Estimates from a network trained on simulations for real and hypothetical materials (not first-principles results):

Compound; Symmetry; Method; Result
iron iridium telluride Fe2IrTe6; I4mm; ML-r2SCAN+rVV10; C33 117 GPa
NOCl3; P-1; ML-r2SCAN+rVV10; effective hole mass for density of states calculations 8.7 m_e
Ba8Au4Pt; R-3m; ML-DFT-r2SCAN; formation energy per atom including spin-orbit coupling -0.59 eV/atom
thulium zirconium sulfide Tm2ZrS5; Pnma; ML-r2SCAN, of the electrons alone, at long wavelengths; index of refraction (n) 2.86
Sc3ZrP4; Cmmm; ML-DFT-r2SCAN; density 3.93 g cm⁻³
Sc5Pa5Ti4Si6O40; I-4m2; ML-DFT-r2SCAN; highest electromechanical coupling constant K² (thickness mode) 0.19 %
YCu2Mg; Pmma; ML-DFT-r2SCAN; L* value 82.4
La3Sb2V; P-3m1; ML-DFT-r2SCAN; ε2 at 2 eV excluding the intraband (Drude) term 11.8
Sr9Te2Se4S3; R3; ML-r2SCAN+rVV10 and r2SCAN; maximum thickness-shear electromechanical coupling coefficient k² 0.2 %
intermetallic Zr6Ru7Al16; Fm-3m; ML-DFT-r2SCAN; ε2 at 1.5 eV excluding the intraband (Drude) term 24.3
lithium lanthanum hafnium nitride LiLaHf2N4; Cmcm; ML-r2SCAN + spin-orbit coupling; conduction-band spin-splitting coefficient α 0.0000 eV Å
YPSe4; P21/m; ML-r2SCAN+rVV10; longitudinal wave velocity 2.85 km s⁻¹
chromium platinum gallium carbide Cr4PtGaC2; P-6m2; ML-DFT-r2SCAN; spin polarization at the Fermi level 12 %
Ir4CCu4; I4/mmm; ML-DFT-r2SCAN; μ0M 0.027 T
C15H11ClO; P-1; ML-r2SCAN+rVV10; density-of-states mass of conduction electrons 6.2 m_e
Ga5Cr7O17; Cmcm; ML-r2SCAN+U; phonon free energy at 50 K 74.9 meV per atom